Values estimated by a neural network (not first-principles results)

ML-r2SCAN+rVV10 with HSE06 band edges run on monolayer MoSSe (Se side down) in contact with Ta₂Se (remark: this method failed a lab check) finished: Schottky barrier to the conduction band = 0.41 eV
ML-r2SCAN+rVV10 with HSE06 band edges run on monolayer SnS₂ in contact with W(100) (remark: this method failed a lab check) finished: Schottky barrier to the conduction band = 0.70 eV
ML-r2SCAN+rVV10 with HSE06 band edges run on monolayer ZrNCl in contact with NbC(100) (remark: this method failed a lab check) finished: Schottky barrier to the conduction band = 0.06 eV
ML-r2SCAN+rVV10 with HSE06 band edges run on monolayer MoTe₂ in contact with In(101) (remark: this method failed a lab check) finished: Schottky barrier to the conduction band = 0.36 eV
ML-r2SCAN+rVV10 with HSE06 band edges run on monolayer WSi₂N₄ in contact with VN(100) (remark: this method failed a lab check) finished: Schottky barrier to the conduction band = 0.68 eV
ML-r2SCAN+rVV10 with HSE06 band edges run on monolayer SnS on Rh(111) (remark: this method failed a lab check) finished: Schottky barrier to the conduction band = 0.78 eV
ML-r2SCAN+rVV10 with HSE06 band edges run on monolayer SnSe₂ in contact with Cu(110) (remark: this method failed a lab check) finished: Schottky barrier to the conduction band = 0.22 eV
ML-r2SCAN+rVV10 with HSE06 band edges run on monolayer Sb2Te3 on MoSi2(110) (remark: this method failed a lab check) finished: Schottky barrier to the conduction band = -0.24 eV
ML-r2SCAN+rVV10 with HSE06 band edges run on monolayer PbI₂ in contact with V(110) (remark: this method failed a lab check) finished: Schottky barrier to the conduction band = 1.10 eV
ML-r2SCAN+rVV10 with HSE06 band edges run on monolayer HfSe₂ in contact with Nb₂CS₂ (remark: this method failed a lab check) finished: Schottky barrier to the conduction band = 0.88 eV
ML-r2SCAN+rVV10 with HSE06 band edges run on monolayer InSe in contact with Rh(110) (remark: this method failed a lab check) finished: Schottky barrier to the conduction band = 0.70 eV
ML-r2SCAN+rVV10 with HSE06 band edges run on monolayer SnSe₂ in contact with VN(100) (remark: this method failed a lab check) finished: Schottky barrier to the conduction band = 0.04 eV
ML-r2SCAN+rVV10 with HSE06 band edges run on monolayer BiOCl in contact with Nb(110) (remark: this method failed a lab check) finished: Schottky barrier to the conduction band = -0.45 eV
ML-r2SCAN+rVV10 with HSE06 band edges run on monolayer PbI2 on Pb(111) (remark: this method failed a lab check) finished: Schottky barrier to the conduction band = -0.30 eV
ML-r2SCAN+rVV10 with HSE06 band edges run on monolayer MoS₂ in contact with NiSi₂(111) (remark: this method failed a lab check) finished: Schottky barrier to the conduction band = 0.50 eV
ML-r2SCAN+rVV10 with HSE06 band edges run on monolayer SnO in contact with 1T-TaSe₂ (remark: this method failed a lab check) finished: Schottky barrier to the conduction band = 2.66 eV
ML-r2SCAN+rVV10 with HSE06 band edges run on monolayer SnSe in contact with Zn(101̄0) (remark: this method failed a lab check) finished: Schottky barrier to the conduction band = 0.74 eV
ML-r2SCAN+rVV10 with HSE06 band edges run on monolayer PdS₂ in contact with Au(110) (remark: this method failed a lab check) finished: Schottky barrier to the conduction band = 0.51 eV
ML-r2SCAN+rVV10 with HSE06 band edges run on monolayer WSe₂ in contact with W(111) (remark: this method failed a lab check) finished: Schottky barrier to the conduction band = 0.70 eV
ML-r2SCAN+rVV10 with HSE06 band edges run on monolayer GaS in contact with AuAl₂(111) (remark: this method failed a lab check) finished: Schottky barrier to the conduction band = 0.58 eV
ML-r2SCAN+rVV10 with HSE06 band edges run on monolayer SnSe₂ in contact with TiN(110) (remark: this method failed a lab check) finished: Schottky barrier to the conduction band = 0.12 eV
ML-r2SCAN+rVV10 with HSE06 band edges run on monolayer GaS on Re(0001) (remark: this method failed a lab check) finished: Schottky barrier to the conduction band = 0.67 eV
ML-r2SCAN+rVV10 with HSE06 band edges run on monolayer MoTe₂ in contact with NiTe₂ (remark: this method failed a lab check) finished: Schottky barrier to the conduction band = 0.74 eV
ML-r2SCAN+rVV10 with HSE06 band edges run on monolayer MoS2 on Zn(10-10) (remark: this method failed a lab check) finished: Schottky barrier to the conduction band = 0.47 eV
ML-r2SCAN+rVV10 with HSE06 band edges run on monolayer Sb2Te3 on Ag(100) (remark: this method failed a lab check) finished: Schottky barrier to the conduction band = -0.30 eV
ML-r2SCAN+rVV10 with HSE06 band edges run on monolayer BiOBr in contact with AuIn₂(111) (remark: this method failed a lab check) finished: Schottky barrier to the conduction band = -0.41 eV
ML-r2SCAN+rVV10 with HSE06 band edges run on monolayer MoSSe (S side down) on V(110) (remark: this method failed a lab check) finished: Schottky barrier to the conduction band = 0.77 eV
ML-r2SCAN+rVV10 with HSE06 band edges run on monolayer MoTe₂ in contact with ZrSiTe (remark: this method failed a lab check) finished: Schottky barrier to the conduction band = 1.17 eV
ML-r2SCAN+rVV10 with HSE06 band edges run on monolayer MoSe₂ in contact with Ir(111) (remark: this method failed a lab check) finished: Schottky barrier to the conduction band = 0.90 eV
ML-r2SCAN+rVV10 with HSE06 band edges run on monolayer SnSe₂ in contact with Au(100) (remark: this method failed a lab check) finished: Schottky barrier to the conduction band = 0.03 eV
ML-r2SCAN+rVV10 with HSE06 band edges run on monolayer SnS₂ in contact with Sn(101) (remark: this method failed a lab check) finished: Schottky barrier to the conduction band = 0.19 eV
ML-r2SCAN+rVV10 with HSE06 band edges run on monolayer h-BN in contact with Pt₃Sn(111) (remark: this method failed a lab check) finished: Schottky barrier to the conduction band = 3.64 eV